Estimated by a model fitted to DFT

ML-HSE06 predicts that K on Sn's site next to Mg on Sn's site in rutile SnO2 (P42/mnm) has a binding energy (attraction positive) for K_Sn(-1) + Mg_Sn(-1) → K_Sn–Mg_Sn(-2) of 1.54 eV.
estimated HSE06 predicts that B occupying one Hf site as a nearest neighbour of C substituting for O in polar orthorhombic HfO2 (Pca21) has a pair binding energy at total charge +5 of 4.08 eV.
ML-HSE06 gives Cu on Mg's site next to Na on Mg's site in rock-salt MgO a neutral binding energy of 1.47 eV.
ML-estimated r2SCAN gives Ge in interstitial configuration [+4] in LaAlO3 (R-3c) (rhombohedral) a migration barrier of 1.74 eV.
estimated HSE06 gives the Y_Zn-V_Te pair in ZnTe (F-43m) (remark: shallow levels aren't counted) a transition level for +1/-1 relative to the VBM of 2.01 eV.
surrogate HSE06 gives S substituting for C directly beside Ag substituting for C in diamond a binding energy associated with Ag_C(-1) + S_C(+2) → Ag_C–S_C(+1) of 4.48 eV.
ML-predicted HSE06 predicts that a nearest-neighbor pair of a N_Te substitution and an I_Te substitution in zinc-blende CdTe has a binding energy, neutral complex from neutral partners of 1.89 eV.
ML-predicted HSE06 gives As_O–V_O pair carrying total charge +1 in bixbyite Y2O3 an energy barrier for diffusion (excluding formation) of 2.1 eV.
ML-predicted r2SCAN predicts that Te_N bound to a nearest-neighbour N vacancy in the +2 charge state in Si2N2O (Cmc21) (orthorhombic) has an activation energy for migration of 4.37 eV.
estimated HSE06 gives Ta on the Zn site beside Li replacing a Zn atom in zincite (ZnO) a binding energy for all-neutral constituents of 3.14 eV.
ML-estimated r2SCAN gives Ni migration by the interstitial mechanism in SiGe (F-43m) (ordered zinc-blende, charge 0) a migration barrier of 0.5 eV.
surrogate HSE06 gives C on Ga's site next to interstitial N in zinc-blende GaP a pair binding energy (C_Ga(-1) + N_i(-1) → C_Ga–N_i(-2)) of 1.12 eV.